These calculated values have been blurred a little, so none is exact

monoclinic HfO2 (P21/c), Si on Hf's site next to W on Hf's site / approximate HSE06 / binding energy for Si_Hf(0) + W_Hf(+2) → Si_Hf–W_Hf(+2) 0.71 eV